Please note that all values here are machine-learned estimates of the indicated method's results, not actual calculations or measurements. Some random noise has been added.

The ML-estimated HSE result for the neutral-interstitial binding energy of a single platinum interstitial bound to a vacancy with three Mg on neighbouring lattice sites in Ge (germanium) is 2.21 eV.
System: the scandium–hydrogen complex ($\mathrm{Sc_{i}}$–$\mathrm{H_{N}}$) in zinc-blende boron nitride; functional: ML-estimated HSE; complex binding energy for neutral pair from neutral constituents (positive means attraction): about 6.2 eV.
For diamond-cubic germanium (Fd$\bar{3}$m) containing one manganese atom in an interstitial position attached to a single As2V defect, we find the ML-estimated HSE trap binding energy (last interstitial only, all species neutral, positive if trapped) to be about 3.27 eV.
This section concerns the Ag(001)/B-type pentoxide-type Nb<sub>2</sub>O<sub>5</sub>(111) interface with silicon at an areal density of 4.0 nm^-2 (remark: this method failed a lab check: a work of adhesion's change between two substrates), whose relaxed work of separation (impurity left on the energetically preferred surface) in ML-estimated r²SCAN+rVV10 is about 0.99 J/m2.
ML-estimated HSE puts the association energy for neutral pair from neutral constituents (> 0 is attractive) for Cr on Si's site next to Ta on Si's site in zinc-blende SiGe (F-43m, an ordered alloy) at about 1.1 eV.
For the binding energy (positive if they attract) (between neutral defects) of a complex of Al incorporated on the Ge sublattice and a Pd interstitial defect in zinc blende SiGe (chemically ordered alloy), ML-estimated HSE yields 1.5 eV.
ML-estimated r²SCAN+rVV10 relaxed adhesion energy (work per area to split the interface, minimized over which surface keeps the impurity) for the Rh(111)/β-NaFeO2-type LiGaO<sub>2</sub>(010) stack with boron at an areal density of 7.5 nm^-2 between the layers (remark: this method failed a lab check: a work of adhesion's change between two substrates): 3.1 J/m2.
The binding energy of the complex for neutral defects (positive if bound) obtained with ML-estimated HSE for Hf on Ge's site next to Mo on Ge's site in diamond-cubic Ge (Fd-3m) is 1.20 eV.
For the binding energy (neutral pair from neutral constituents, isolated defects minus complex) of the Ni_{Hf}-S_{O} complex in hafnon (HfSiO4), ML-estimated HSE yields 2.24 eV.
